Q: What does ML-r²SCAN give for Sn3Pd5 [I4/mcm, no. 140]?
A: The formation energy is -0.46 eV/atom.